Neural-network predictions for known or invented materials (not calculations)

According to ML-r²SCAN, Ca2PuO4 [Fm-3m, cubic] has an incompressibility of 119 GPa.
According to ML-r²SCAN, Y4Sn5Si2 [P2/m] has an incompressibility of 68 GPa.
According to ML-r²SCAN, Sr21Ca16Co3Ir2Rh14 [Imma, orthorhombic] has an incompressibility of 34 GPa.
At the ML-r²SCAN level, Dy2Ir2Pb [P4/mbm, tetragonal] shows an incompressibility of 117 GPa.
At the ML-r²SCAN level, Sc5Rh19P12 [P-62m, hexagonal] shows an incompressibility of 210 GPa.
At the ML-r2SCAN+U level, Cs3MgMnCl2O10 [Cc] shows an incompressibility of 26 GPa.
At the ML-r²SCAN level, Sr2FeZr4Ga2 [I4/mmm, tetragonal] shows an incompressibility of 55 GPa.
According to ML-r²SCAN, Ga4As2O9 [Pbam] has an incompressibility of 109 GPa.
At the ML-r²SCAN level, Mg2Al4Sc3 [C2/m, monoclinic] shows an incompressibility of 71 GPa.
At the ML-r2SCAN+rVV10 level, Zr2CoSb [P21/m, monoclinic] shows an incompressibility of 121 GPa.
According to ML-r²SCAN, Fe4GaAl5 [Pmmm, orthorhombic] has an incompressibility of 118 GPa.
At the ML-r²SCAN level, Sr3Y3Al4 [Amm2] shows an incompressibility of 38 GPa.